Surrogate-model predictions

| formula | space group | system | method | remark | result |
|---|---|---|---|---|---|
| tetragonal O3SrTi | I4/mcm, No. 140 | Lu dopant on a Ti site next to a Ta dopant on a Sr site | estimated HSE | shallow levels aren't counted | (0/+1) donor level above the valence band 3.12 eV |
| baddeleyite (O2Zr) | - | Zn dopant on a Zr site next to a Co interstitial defect | surrogate HSE | shallow levels aren't counted | (0/+1) donor level above the valence band 1.64 eV |
| fluorite CaF2 | - | Ca vacancy defect next to a Mn interstitial defect | surrogate HSE | shallow levels aren't counted | (−2/−1) double acceptor level above the valence band 7.74 eV |
| α-quartz GeO2 | P3121 | Na on Ge's site next to P on Ge's site | estimated HSE | shallow levels aren't counted | (0/+1) donor level above the valence band 1.2 eV |
| hexagonal La2O3 | P-3m1 | Zn on La's site next to interstitial vanadium (V, which isn't a vacancy) | estimated HSE | shallow levels aren't counted | (−4/−3) transition level above the valence band 5.2 eV |
| zinc-blende GaAs | F-43m | Cl on As's site next to Lu on Ga's site | surrogate HSE | shallow levels aren't counted | (+1/+2) double donor level above the valence band 0.92 eV |
| monoclinic ordered Hf0.5Zr0.5O2 | Pc, No. 7 | Sr dopant on a Zr site next to a Te dopant on an O site, ordered alloy structure | surrogate HSE | shallow levels aren't counted | (0/+2) transition level above the valence band 1.72 eV |
| tetragonal HfO4Si | I4_1/amd, No. 141 | Y dopant on a Hf site next to a Zn dopant on a Si site | ML-HSE | shallow levels aren't counted | (0/+1) donor level above the valence band 0.31 eV |